Machine-learning estimates, not calculations

Pm-3m FeRh(110) on Pnma TlAgTe(001)
functional: surrogate r²SCAN+rVV10
remark: this method failed a lab check: work of separation
W_sep: 1.63 J/m2

hexagonal V2AlC (0001)/rhombohedral KLaS2 (0001) interface
functional: surrogate r²SCAN+rVV10
remark: this method failed a lab check: work of separation
W_sep: 0.44 J/m2

P63/mcm Y5Si3(10-10) on Im-3m Li(100)
functional: surrogate r²SCAN+rVV10
W_sep: 1.5 J/m2

P63/mmc Ti(0001) on Fm-3m TiC(100)
functional: surrogate r²SCAN+rVV10
W_sep: 4.02 J/m2

full-Heusler Co2MnSn (100)/cubic MgAu (100) interface
functional: surrogate r²SCAN+rVV10
W_sep: 2.98 J/m2

cubic Ca (100)/cubic HfO2 (110) interface
functional: surrogate r²SCAN+rVV10
remark: this method failed a lab check: work of separation
W_sep: 1.69 J/m2

Ce (111)/Li2CO3 (001)
functional: surrogate r²SCAN+rVV10
remark: this method failed a lab check: a work of adhesion's change between two substrates
W_sep: 0.54 J/m2

P6/mmm ScB2(11-20) on P42/n Zr3Si(100)
functional: surrogate r²SCAN+rVV10
W_sep: 4.06 J/m2

Al(001) on WSi-ended W5Si3(110) (W5Si3 structure)
functional: surrogate r²SCAN+rVV10
remark: this method has passed no lab check, and failed one on pairs that react
W_sep: 3.68 J/m2

cubic Ir (110)/rhombohedral Bi4Se3 (0001) interface
functional: surrogate r²SCAN+rVV10
W_sep: 2.32 J/m2

monoclinic HfTe3 (001)/orthorhombic OsP2 (101) interface
functional: surrogate r²SCAN+rVV10
remark: this method failed a lab check: work of separation
W_sep: 0.97 J/m2

F-43m GaN(100) on F-43m TaRuSb(110)
functional: surrogate r²SCAN+rVV10
W_sep: 3.88 J/m2

Pm-3m Cu3Au(100) on Fm-3m Pt(100)
functional: surrogate r²SCAN+rVV10
W_sep: 4.31 J/m2

Pnma NiGe(101) on Fd-3m YRh2(110)
functional: surrogate r²SCAN+rVV10
W_sep: 3.57 J/m2

Zr(0001) on C(111) (diamond structure)
functional: surrogate r²SCAN+rVV10
remark: this method failed its lab check
W_sep: 2.96 J/m2

chalcopyrite CuInTe2 (001)/SnSe (010) (Cmcm) interface
functional: surrogate r²SCAN+rVV10
W_sep: 0.3 J/m2

cubic Si (110)/orthorhombic perovskite BaTiO3 (010) interface
functional: surrogate r²SCAN+rVV10
W_sep: 1.67 J/m2

orthorhombic LaGaO3 (110)/orthorhombic MgSiN2 (010) interface
functional: surrogate r²SCAN+rVV10
W_sep: 2.21 J/m2

I4/mmm Cs2HgO2(001) on Ia-3 In2O3(100)
functional: surrogate r²SCAN+rVV10
W_sep: 0.94 J/m2

cubic SrMg (100)/cubic MgS (100) interface
functional: surrogate r²SCAN+rVV10
remark: this method failed a lab check: work of separation
W_sep: 0.71 J/m2

R3m MoS2(0001) on Pm-3m KZnF3(100)
functional: surrogate r²SCAN+rVV10
W_sep: 0.45 J/m2

body-centered cubic V (110)/L12 Ni3Si (111) interface
functional: surrogate r²SCAN+rVV10
W_sep: 5.1 J/m2

Hf (0001)/anatase-structured TiO2 (001)
functional: surrogate r²SCAN+rVV10
remark: this method failed a lab check: a work of adhesion's change between two substrates
W_sep: 2.75 J/m2

cubic LaCd (110)/hexagonal Zr (0001) interface
functional: surrogate r²SCAN+rVV10
W_sep: 2.35 J/m2

anti-ThCr2Si2-type Gd2BiO2 (103)/CuAu-type NbIr (110) interface
functional: surrogate r²SCAN+rVV10
W_sep: 2.65 J/m2

rhombohedral perovskite LaCuO3 (01-12)/orthorhombic GdScO3 (001) interface
functional: surrogate r²SCAN+rVV10
remark: this method failed a lab check: work of separation
W_sep: 2.82 J/m2

hexagonal TaS2 (0001)/hexagonal YSi2 (10-10) interface
functional: surrogate r²SCAN+rVV10
W_sep: 0.73 J/m2

orthorhombic HfSi (110)/cubic Rb2S (110) interface
functional: surrogate r²SCAN+rVV10
remark: this method failed a lab check: work of separation
W_sep: 1.2 J/m2

MAX-phase V2GaC (0001)/tetragonal Sn (101) interface
functional: surrogate r²SCAN+rVV10
W_sep: 3.32 J/m2

tetragonal HfH2 (112)/cubic Mo3Ge (100) interface
functional: surrogate r²SCAN+rVV10
W_sep: 4.06 J/m2

fcc Cu (110)/tetragonal CdZnTe2 (100) [zincblende (110)] interface
functional: surrogate r²SCAN+rVV10
remark: this method failed a lab check: work of separation
W_sep: 1.56 J/m2

tetragonal CuAu (110)/anti-ThCr2Si2-type Gd2BiO2 (001) interface
functional: surrogate r²SCAN+rVV10
W_sep: 2.57 J/m2